ML-DFT (r2SCAN) predicts that ZrCrGe2 (Cmmm) has an energy change from FM to the most stable non-FM ordering of -116 meV per magnetic atom.
ML-DFT (r2SCAN) gives Sc2La (Fd-3m) a colour parameter L* of 82.9.
ML-DFT (r2SCAN) gives Au2CeMg (Fm-3m, no. 225) a reflectance trough wavelength of 424 nm.
ML-DFT (r2SCAN) predicts that HfAs3Ir2 (Pmc21) has an interband part of Im ε(ω) at a photon energy of 1.5 eV of 18.7.